Estimates from a network trained on simulations for possibly hypothetical materials (not simulated directly):

Hf18 La9 N25 Si1 (Imma, orthorhombic), (101)-oriented surface | ML-r²SCAN | E_vac − E_F: 2.44 eV